# Approximate values from a learned model (not simulated directly)

When InNi8Sn6Ge5 (space group No. 6) is calculated with ML-r2SCAN meta-GGA, the interband ε2 at 1.5 eV is 29.7.
We ran ML-r2SCAN meta-GGA on BaPdZnGe2 (space group No. 129) and found that its interband ε2 at 1.5 eV is 16.0.
When MnMgNi2 (space group No. 122) is calculated with ML-r2SCAN meta-GGA, the interband ε2 at 1.5 eV is 17.9.
We ran ML-r2SCAN meta-GGA on La4B8PdPt2Rh (space group No. 36) and found that its interband ε2 at 1.5 eV is 19.3.
When Sr4Ga2Fe3Co2Ru (space group No. 99) is calculated with ML-r2SCAN meta-GGA, the interband ε2 at 1.5 eV is 18.8.
When Y2AlGa4As3Ir3 (space group No. 71) is calculated with ML-r2SCAN meta-GGA, the interband ε2 at 1.5 eV is 16.7.
We ran ML-r2SCAN meta-GGA on Zn3In3Ni2Mo4 (space group P4/mmm) and found that its interband ε2 at 1.5 eV is 31.5.
We ran ML-r2SCAN meta-GGA on ScAgPb (space group No. 189) and found that its interband ε2 at 1.5 eV is 25.6.
When Ti2MgGa2 (space group No. 127) is calculated with ML-r2SCAN meta-GGA, the interband ε2 at 1.5 eV is 27.0.
We ran ML-r2SCAN meta-GGA on Np2Ru2Sn (space group No. 127) and found that its interband ε2 at 1.5 eV is 35.0.
When Ba6SrCaMg2Zn2Au3 (space group No. 25) is calculated with ML-r2SCAN meta-GGA, the interband ε2 at 1.5 eV is 16.7.
We ran ML-r2SCAN+rVV10 on La2Er4PtSe3O2 (space group No. 12) and found that its interband ε2 at 1.5 eV is 10.2.
We ran ML-r2SCAN meta-GGA on Ti5Mn2Ge5 (space group No. 58) and found that its interband ε2 at 1.5 eV is 25.0.
We ran ML-r2SCAN meta-GGA on Ba2AgSn6 (space group No. 38) and found that its interband ε2 at 1.5 eV is 20.8.
We ran ML-r2SCAN meta-GGA on Ti3Co2Cu (space group No. 123) and found that its interband ε2 at 1.5 eV is 17.5.
When VReMnIr (space group No. 216) is calculated with ML-r2SCAN meta-GGA, the interband ε2 at 1.5 eV is 41.0.